ML-DFT-r2SCAN predicts that BaGa2In2Rh (space group Pnma) has a plasma frequency of 3.28 eV.